Crystal & Symmetry & System & Functional & Result \\
\hline
NdAl2Ga4 & I4/mmm & (101) surface & ML-RPBE & H adsorption energy (RPBE) -0.03 eV \\
beta-LiAlO$_{2}$ & - & (010)-oriented surface & ML-r2SCAN & ionisation energy 6.36 eV \\
orthorhombic Mn$_{5}$TeCl$_{9}$ & #42 & - & ML-r2SCAN+rVV10 & effective mass of holes 2.36 mₑ \\
RaLaNiNbO6 & P1 & - & ML-r2SCAN+U & effective mass of holes 4.1 mₑ \\